Machine-learning estimates for materials that may not exist (not calculations)

Zn0.4375Cd0.5625Se/In0.125Ga0.875P on GaAs0.125P0.875(001) by ML-HSE06 with spin–orbit coupling (remark: this method failed a lab check) => conduction band offset Ec(In0.125Ga0.875P) − Ec(Zn0.4375Cd0.5625Se) 0.6 eV
ZnO–AlxGa1−xN (x = 0.875) heterointerface, pseudomorphic on AlN(0001) by ML-HSE06 with spin–orbit coupling (remark: this method failed a lab check) => conduction band offset Ec(Al0.875Ga0.125N) − Ec(ZnO) 1.6 eV